Machine-learning estimates, not calculations

ML-estimated HSE06 hybrid DFT gives a Ba–vacancy defect pair (BaZn–VZn) in zincblende zinc sulphide a binding energy (positive if they attract) (Ba_Zn(0) + v_Zn(0) → Ba_Zn–v_Zn(0)) of 1.09 eV.

ML-predicted HSE06 hybrid DFT predicts that a Fe–Ga defect pair (FeIn–GaIn) in bixbyite indium(III) oxide has a binding energy (positive if they attract) (Fermi level at the host's own trapped hole's level) of 0.01 eV.

surrogate HSE06 hybrid DFT gives a Cr–H defect pair (Cr_i–H_i) in diamond cubic silicon in Fd-3m a binding energy (positive if they attract) (Cr_i(+1) + H_i(-1) → Cr_i–H_i(0)) of 1.61 eV.

ML-estimated HSE06 hybrid DFT gives a C–P defect pair (CO–PAl) in α-aluminum oxide a binding energy (positive if they attract) (C_O(+2) + P_Al(+2) → C_O–P_Al(+4)) of 0.15 eV.